Machine-learning estimates, not calculations

ML-HSE06 predicts that the O vacancy next to the Si_O substitutional defect in monoclinic ZrO2 has a binding energy (positive if they attract) (Si_O(+4) + v_O(+2) → Si_O–v_O(+6)) of -0.1 eV. ML-predicted HSE06 gives the Mo-on-Hf substitution adjacent to a single Al atom replacing Hf in polar orthorhombic HfO2 a fixed-charge binding energy for Al_Hf(-1) + Mo_Hf(-5) → Al_Hf–Mo_Hf(-6) of -0.34 eV. ML-predicted HSE06 gives a nearest-neighbor pair of a Mn atom at an interstitial site and a Si_Mo substitution in bulk 2H-MoS2 a binding energy at E_F = mid-gap of 2.39 eV. ML-estimated HSE06 predicts that Sc on Ga's site next to Si on Ga's site in β-Ga2O3 has a pair binding energy at total charge +1 of 0.07 eV. ML-predicted HSE06 predicts that Mg on In's site next to interstitial Be in zinc-blende InP has a binding energy (positive if they attract) (Fermi level at mid-gap) of 0.92 eV. ML-predicted HSE06 gives a single Li interstitial and K at a site normally held by Zn on neighbouring sites in wurtzite ZnO a binding energy of the neutral pair of 3.23 eV. ML-estimated HSE06 gives a nearest-neighbor pair of Ga in place of one Si atom and B at a Si site in beta-Si3N4 an energy gain upon B_Si(0) + Ga_Si(-1) → B_Si–Ga_Si(-1) of 0.31 eV. ML-predicted HSE06 predicts that interstitial K beside Si in place of one N atom in wurtzite AlN [P63mc] has a binding energy (positive if they attract) (between neutral defects) of 4.03 eV. ML-HSE06 gives the Cl_Si-Na_i pair in 3C-SiC a pair binding energy (Cl_Si(+2) + Na_i(+1) → Cl_Si–Na_i(+3)) of -0.56 eV. ML-HSE06 gives Na at a site normally held by Ga as a nearest neighbour of the Sn-on-Ga substitution in InGaZnO4 [P2/m] (an ordered alloy) a binding energy for all-neutral constituents of 2.77 eV. ML-HSE06 gives a nearest-neighbor pair of O on the Si site and As in place of one Si atom in silicon a binding energy evaluated at mid-gap of 1.21 eV. surrogate HSE06 predicts that the first-neighbour pair formed by Cl at an interstitial site and a single H interstitial in diamond has a fixed-charge binding energy for Cl_i(0) + H_i(0) → Cl_i–H_i(0) of 2.97 eV.